Crystal & Symmetry & Functional & Result \\
\hline
Ca$_5$Mg$_6$Si$_8$ & P$\bar{3}$ & ML-r2SCAN meta-GGA & interband contribution to ε$_2$ at 0.75 eV 7 \\
LiKReBr$_6$ & P$\bar{3}$1c & ML-r2SCAN+rVV10 & energy separation to the next conduction band of the same spin 0.0 eV \\